README: all listed values are machine-learned estimates of what the stated method would give and should not be cited as calculations or measurements. Some random noise has been added.

The surrogate r2SCAN prediction for the interface segregation energy (referenced to the dopant inside the semiconductor, negative if the best interface site attracts it) of a substitutional In atom at the interface of NbB (relaxed from COD 1511254) on Si(111) (remark: an idealized interface) is -1.4 eV.
With the surrogate r2SCAN functional, the interfacial segregation energy (energy at the preferred interface site, taking the semiconductor interior as zero) for Co at an interstitial site at the plane of contact between LaOs2 and Si(111) (remark: an idealized interface) works out to about -2.1 eV.
Property: dopant segregation energy (positive if the dopant prefers the semiconductor interior to every interface site); system: P substituting for Si at the junction of Gd3Si5 and Si(110) (remark: an idealized interface); surrogate r2SCAN value: -1.41 eV.
The surrogate r2SCAN functional places the segregation energy (dopant energy at the best interface site minus that inside the semiconductor) for the Al_Si substitutional defect at the interface of Si(001) with an overlayer of amorphous Hf0.6Mg0.4O1.6 (remark: an idealized interface; a learned potential made the glass) at -1.1 eV.
For the Ta interstitial at the Si(001) face beneath a layer of HfIr3 (remark: an idealized interface), surrogate r2SCAN gives the minimum segregation energy (interface minus semiconductor interior, at the most favourable site) as -3.24 eV.
With surrogate r2SCAN, the bulk-to-interface transfer energy (dopant energy at the best interface site minus that in the semiconductor) for the MgGa2 (relaxed from COD 1523559)/Ge(001) heterointerface hosting substitutional N (remark: an idealized interface) is -3.3 eV.
Surrogate r2SCAN predicts the segregation energy per atom (most stable interface position minus a position inside the semiconductor) for the Sb (arsenic type)/SiGe(110) interface with a substitutional N atom (remark: an idealized interface) to be about -1.64 eV.
The entry for a single Ti interstitial in the interfacial region of YSn3 (relaxed from COD 4343790)/SiGe(001) (remark: an idealized interface) records the surrogate r2SCAN segregation energy (minimum dopant energy over interface sites minus its energy within the semiconductor) as -1.1 eV.
With exchange and correlation described by surrogate r2SCAN, the segregation energy for one vanadium atom in an interstitial position at the boundary between Si(110) and a film of VPt2 (relaxed from COD 1538092) (remark: an idealized interface) is -1.5 eV.
Surrogate r2SCAN segregation energy per atom (most stable interface position minus a position inside the semiconductor) for Sn at a site normally held by Ge at the buried interface of ScGe-covered Ge(001) (remark: an idealized interface): 0.2 eV.
Within surrogate r2SCAN, the minimum segregation energy (interface minus semiconductor interior, at the most favourable site) for an interface between Nb (bcc) and Si(110) containing one P atom in place of a host Si atom (remark: an idealized interface) comes to about -1.3 eV.
Using surrogate r2SCAN, we find that the solute segregation energy (energy with the dopant at its preferred interface site less that with it in the semiconductor) for one Ti atom in an interstitial position placed at the PdGe (MnP type)-on-Si(111) interface (remark: an idealized interface) is about -1.6 eV.
When an interface between LaGa2 and Si(001) containing one C atom in place of a host Si atom (remark: an idealized interface) is treated with surrogate r2SCAN, the best-site segregation energy is -0.64 eV.
For W at an interstitial site at the buried interface of CaGe-covered Si(001) (remark: an idealized interface), the surrogate r2SCAN bulk-to-interface transfer energy (dopant energy at the best interface site minus that in the semiconductor) is -1.2 eV.
Surrogate r2SCAN | one Ni atom in an interstitial position at the interface that Si(001) forms with CuSe2 (relaxed from COD 4105298) (remark: an idealized interface) | dopant segregation energy (best interface site relative to the semiconductor interior, negative if the interface is preferred) | about -0.74 eV
Surrogate r2SCAN | one As atom in place of a host Si atom at the boundary between Si(001) and a film of amorphous Ta0.7La0.3O2.2 (remark: an idealized interface; a learned potential made the glass) | segregation energy | about -0.4 eV
